V₈ON₄ (P-4m2) | ML-r2SCAN | vibrational free energy at 1000 K: -193 meV per atom
K₆MnOF₁₇ (P-1) | ML-r2SCAN | vibrational free energy at 1000 K: -340 meV per atom
CuSnTeS (I212121) | ML-r2SCAN+rVV10 | vibrational free energy at 1000 K: -463 meV per atom
double perovskite Sr₂ZnMoO₆ (I4/m) | ML-r2SCAN+U | vibrational free energy at 1000 K: -269 meV per atom
Ti3Cu2Ga4 (C2/m) | ML-r2SCAN | vibrational free energy at 1000 K: -359 meV per atom
CaB₆ (Pm-3m) | ML-r2SCAN | vibrational free energy at 1000 K: -70 meV per atom
Ba₄PtO₆ (R-3c) | ML-r2SCAN | vibrational free energy at 1000 K: -327 meV per atom
Ba3V2Te2As4 (P-3m1) | ML-r2SCAN+rVV10 | vibrational free energy at 1000 K: -471 meV per atom
Cs3N2 (C2/c) | ML-r2SCAN+rVV10 | vibrational free energy at 1000 K: -490 meV per atom
MgAlON (Pca2₁) | ML-r2SCAN | vibrational free energy at 1000 K: -124 meV per atom
Ba₂Cu(BiO₃)₂ (C2/m) | ML-r2SCAN | vibrational free energy at 1000 K: -345 meV per atom
Na₂FeInS₄ (P-3m1) | ML-r2SCAN+U | vibrational free energy at 1000 K: -366 meV per atom
Hg₃Pb₈W₁₂C₄O₃₇ (Pm) | ML-r2SCAN | vibrational free energy at 1000 K: -261 meV per atom
Rb₄CaCl₆ (R-3c) | ML-r2SCAN+rVV10 | vibrational free energy at 1000 K: -497 meV per atom
Y₇Zn₂Te₂ (Imm2) | ML-r2SCAN+rVV10 | vibrational free energy at 1000 K: -474 meV per atom
Sr2AlBi4 (I4/mmm) | ML-r2SCAN | vibrational free energy at 1000 K: -572 meV per atom
Na3CsO2 (Ibam) | ML-r2SCAN | vibrational free energy at 1000 K: -356 meV per atom
In(BrO₃)₃ (Cc) | ML-r2SCAN | vibrational free energy at 1000 K: -264 meV per atom
InF₃ (Pnma) | ML-r2SCAN | vibrational free energy at 1000 K: -301 meV per atom
CuP₂As₃ (P6₃/mmc) | ML-r2SCAN+rVV10 | vibrational free energy at 1000 K: -373 meV per atom
CaCrO(PO₄) (C2/c) | ML-r2SCAN+U | vibrational free energy at 1000 K: -158 meV per atom
Mo4Ga2C (Fd-3m) | ML-r2SCAN | vibrational free energy at 1000 K: -309 meV per atom
MgAg2F8 (I422) | ML-r2SCAN | vibrational free energy at 1000 K: -283 meV per atom
BiAg₃S₄ (I-42m) | ML-r2SCAN | vibrational free energy at 1000 K: -489 meV per atom